Estimates for ideal, clean interfaces

[ML-r2SCAN+rVV10] Na (110) [Im-3m]/Zr3AlN (021) [Cmcm] stack: W_sep = 1.25 J/m^2
[ML-r2SCAN+rVV10] LaMg (110) [Pm-3m]/TaO2 (110) [P4_2/mnm] stack: W_sep = 2.13 J/m^2
[ML-r2SCAN+rVV10] AlP (110) [F-43m]/Ho2O2Se (01-11) [P-3m1] stack: W_sep = 0.99 J/m^2
[ML-r2SCAN+rVV10] P4/mmm NbRu(101) on Fm-3m Ag(100): W_sep = 2.82 J/m^2
[ML-r2SCAN+rVV10] Gd2BiO2 (103) [I4/mmm]/RbF (100) [Fm-3m] stack (remark: this method failed a lab check: work of separation): W_sep = 0.61 J/m^2
[ML-r2SCAN+rVV10] Cu (110) [Fm-3m]/P2O5 (100) [Pnma] stack (remark: this method failed a lab check: work of separation): W_sep = 0.4 J/m^2
[ML-r2SCAN+rVV10] TaMoN (001) [P4/nmm]/ScGe (111) [Cmcm] stack: W_sep = 1.37 J/m^2
[ML-r2SCAN+rVV10] NiSb2 (010) [Pnnm]/RuAl (100) [Pm-3m] stack: W_sep = 3.79 J/m^2
[ML-r2SCAN+rVV10] Cr (110) [Im-3m]/YPd3 (100) [Pm-3m] stack: W_sep = 3.9 J/m^2
[ML-r2SCAN+rVV10] La (111)–KCl (001) interface (remark: this method failed a lab check: a work of adhesion's change between two substrates): W_sep = 0.43 J/m^2
[ML-r2SCAN+rVV10] HfTe3 (001) [P2_1/m]/LaCuOSe (100) [P4/nmm] stack (remark: this method failed a lab check: work of separation): W_sep = 0.54 J/m^2
[ML-r2SCAN+rVV10] LaPd3 (111) [Pm-3m]/GeTe (100) [Fm-3m] stack (remark: this method failed a lab check: work of separation): W_sep = 1.81 J/m^2
[ML-r2SCAN+rVV10] Ti2InN (0001) [P6_3/mmc]/Ge4As2Te7 (0001) [R-3m] stack (remark: this method failed a lab check: work of separation): W_sep = 2.37 J/m^2
[ML-r2SCAN+rVV10] Nb3S4 (11-20) [P6_3/m]/Sc2C (0001) [P-3m1] stack: W_sep = 2.47 J/m^2
[ML-r2SCAN+rVV10] Al(111) on TiSi-ended Ti5Si3(10−11) (Mn5Si3 structure) (remark: this method has passed no lab check, and failed one on pairs that react): W_sep = 2.5 J/m^2
[ML-r2SCAN+rVV10] TiAl3 (001) [I4/mmm]/NbPd3 (001) [I4/mmm] stack: W_sep = 5.28 J/m^2
[ML-r2SCAN+rVV10] TiS3 (001) [P2_1/m]/InTaO4 (010) [P2/c] stack: W_sep = 0.35 J/m^2
[ML-r2SCAN+rVV10] WC (10-10) [P-6m2]/NaBr (100) [Fm-3m] stack (remark: this method failed a lab check: work of separation): W_sep = 0.33 J/m^2
[ML-r2SCAN+rVV10] P63/mmc Pt2Si3(0001) on Pm-3m LaSn3(111): W_sep = 2.09 J/m^2
[ML-r2SCAN+rVV10] Al (111) [Fm-3m]/LiC (101) [Immm] stack (remark: this method failed a lab check: work of separation): W_sep = 0.41 J/m^2
[ML-r2SCAN+rVV10] HfH2 (112) [I4/mmm]/B (01-12) [R-3m] stack (remark: this method failed a lab check: work of separation): W_sep = 3.21 J/m^2
[ML-r2SCAN+rVV10] Cmcm BaPd(010) on Cmc21 MoP2(010): W_sep = 1.43 J/m^2
[ML-r2SCAN+rVV10] PtTe2 (0001) [P-3m1]/RbSmS2 (11-20) [R-3m] stack (remark: this method failed a lab check: work of separation): W_sep = 0.39 J/m^2
[ML-r2SCAN+rVV10] Ti9Se2 (010) [Pbam]/Cu (100) [Fm-3m] stack: W_sep = 2.39 J/m^2
[ML-r2SCAN+rVV10] MgAl2C2 (10-11) [P-3m1]/SrCaSn (001) [Pnma] stack: W_sep = 0.93 J/m^2
[ML-r2SCAN+rVV10] Fd-3m TiW(110) [bcc (110)] on Pm-3m PdCu3(110): W_sep = 4.4 J/m^2
[ML-r2SCAN+rVV10] Au (111) [Fm-3m]/Li3PO4 (100) [Pnma] stack (remark: this method failed a lab check: work of separation): W_sep = 0.56 J/m^2
[ML-r2SCAN+rVV10] Im-3m Na(100) on I4/mcm Mo5Si3(100): W_sep = 1.5 J/m^2
[ML-r2SCAN+rVV10] TaP (001) [I4_1md]/LaCuOSe (102) [P4/nmm] stack (remark: this method failed a lab check: work of separation): W_sep = 2.18 J/m^2
[ML-r2SCAN+rVV10] CuGaS2 (110) [I-42d]/SrHBr (001) [P4/nmm] stack: W_sep = 0.21 J/m^2
[ML-r2SCAN+rVV10] ZrSi2 (010) [Cmcm]/Dy (10-11) [P6_3/mmc] stack: W_sep = 3.35 J/m^2
[ML-r2SCAN+rVV10] Ag (110) [Fm-3m]/Sc2C (0001) [P-3m1] stack: W_sep = 2.6 J/m^2